Read every value below as a machine-learned estimate of what the stated method would give, not as a calculation or measurement. Some random noise has been added.

For the complex formed when an interstitial Cl atom joins a monovacancy with four S substituted in its first shell in α-germanium, the surrogate hybrid DFT (HSE06) interstitial trapping energy (energy before capture minus energy after, neutral charge states throughout) is 2.40 eV.
Here the complex binding energy (neutral pair from neutral constituents, positive means attraction) for the Mo-Se pair (Mo_i–Se_Si) in diamond cubic silicon is given by surrogate hybrid DFT (HSE06) as 0.5 eV.
When a Mn_Si-v_Si pair in Si is treated with surrogate hybrid DFT (HSE06), the binding energy of the complex (positive if bound) for neutral defects is about 2.00 eV.
Based on surrogate hybrid DFT (HSE06), the binding energy (positive if they attract) (between neutral defects) for the N_i-Ni_i complex in germanium is estimated at 1.4 eV.
This section concerns the Al-Sr pair (Al_Si–Sr_Ge) in zinc-blende SiGe (F-43m, atomically ordered alloy), whose binding energy (positive if they attract) (between neutral defects) in surrogate hybrid DFT (HSE06) is 1.3 eV.
